Learned estimates of DFT results for materials that may not exist

Q: What does ML-HSE give for Dy on Zn's site in CdZnSe2 [Cm] (remark: further charges may be stable; 4f levels left out)?
A: The transition level above valence band (+1/0) is 1.83 eV.

Task: estimate the ML-r²SCAN with HSE06 band edges result for the F_Se defect in monoclinic Hg4SiSe6 [Cc, no. 9] (remark: further charges may be stable).
Answer: transition level above valence band (+1/0) 0.85 eV

Task: estimate the ML-r²SCAN with HSE06 band edges result for the F_S defect in hexagonal Ga2S3 [P6_1, no. 169] (remark: further charges may be stable).
Answer: transition level above valence band (+1/0) 1.84 eV

Task: estimate the ML-HSE result for the v_O defect in rhombohedral Li4Mg3O5 [R-3m, no. 166] (remark: further charges may be stable).
Answer: transition level above valence band (+1/0) 3.81 eV

Task: estimate the ML-HSE result for the Hg_S defect in hexagonal HgS [P6_3mc, no. 186] (remark: further charges may be stable).
Answer: transition level above valence band (+1/0) 0.51 eV

Task: estimate the ML-HSE result for interstitial O in CaHf2Mg5Ga6O19 [P21/c] (remark: further charges may be stable).
Answer: transition level above valence band (+1/0) 1.08 eV

Task: estimate the ML-r²SCAN with HSE06 band edges result for the Al_Zn defect in tetragonal ZnSiAs2 [I-42d, no. 122] (remark: further charges may be stable).
Answer: transition level above valence band (+1/0) 1.74 eV

Q: What does ML-r²SCAN with HSE06 band edges give for the Mn_Sn defect in orthorhombic MgSn2O5 [Cmcm, no. 63] (remark: further charges may be stable)?
A: The transition level above valence band (+1/0) is 1.07 eV.

Task: estimate the ML-HSE result for the F_S defect in cubic RuS2 [Pa-3, no. 205] (remark: further charges may be stable).
Answer: transition level above valence band (+1/0) 1.10 eV

Task: estimate the ML-r²SCAN with HSE06 band edges result for interstitial H in PtO2 [Pnnm] (remark: further charges may be stable).
Answer: transition level above valence band (+1/0) 1.80 eV

Task: estimate the ML-DD-RSH-CAM result for the Al_Be defect in tetragonal ZnBeSi2N4 [I-4, no. 82] (remark: further charges may be stable).
Answer: transition level above valence band (+1/0) 5.47 eV

Q: What does ML-DD-RSH-CAM give for Sm at the Al position in Al4 Ga1 P5 [Imm2] (remark: further charges may be stable; 4f levels left out)?
A: The transition level above valence band (+1/0) is 0.06 eV.

Task: estimate the ML-r²SCAN with HSE06 band edges result for the Cl_O defect in orthorhombic CaZnO2 [Pna2_1, no. 33] (remark: further charges may be stable).
Answer: transition level above valence band (+1/0) 3.76 eV

Q: What does ML-HSE give for the As_Pb defect in orthorhombic In2PbS4 [Pbca, no. 61] (remark: further charges may be stable)?
A: The transition level above valence band (+1/0) is 1.68 eV.

Q: What does ML-HSE give for the Zn_i defect in orthorhombic Ca2ZnO3 [Cmc2_1, no. 36] (remark: further charges may be stable)?
A: The transition level above valence band (+1/0) is 3.26 eV.

Task: estimate the ML-r²SCAN+rVV10 with HSE06 band edges result for the v_Se defect in orthorhombic InSSe3 [Pnna, no. 52] (remark: further charges may be stable).
Answer: transition level above valence band (+1/0) 0.39 eV

Task: estimate the ML-HSE result for the Cl_O defect in tetragonal YNbO4 [I4_1/a, no. 88] (remark: further charges may be stable).
Answer: transition level above valence band (+1/0) 3.92 eV

Q: What does ML-HSE give for interstitial Mg in MgCd3O4 [Cm] (remark: further charges may be stable)?
A: The transition level above valence band (+1/0) is 1.70 eV.

Task: estimate the ML-r²SCAN with HSE06 band edges result for Er on Mg's site in MgBeSe2 [I-42d] (remark: further charges may be stable; 4f levels left out).
Answer: transition level above valence band (+1/0) 3.13 eV

Q: What does ML-HSE give for the Mn_V defect in rhombohedral VSb2Te4 [R-3m, no. 166] (remark: further charges may be stable)?
A: The transition level above valence band (+1/0) is 0.15 eV.

Task: estimate the ML-HSE result for the In_Mg defect in orthorhombic Mg2ZnSeS2 [Cmc2_1, no. 36] (remark: further charges may be stable).
Answer: transition level above valence band (+1/0) 3.17 eV

Task: estimate the ML-HSE result for the Fe_Tl defect in monoclinic Tl3ScSe3 [P2_1/m, no. 11] (remark: further charges may be stable).
Answer: transition level above valence band (+1/0) 0.36 eV

Task: estimate the ML-r²SCAN with HSE06 band edges result for Mg on Cu's site in Cu3VSe4 [P-43m] (remark: further charges may be stable).
Answer: transition level above valence band (+1/0) 0.70 eV

Task: estimate the ML-r²SCAN with HSE06 band edges result for the S_F defect in tetragonal SrClF [P4/nmm, no. 129] (remark: further charges may be stable).
Answer: transition level above valence band (+1/0) 2.61 eV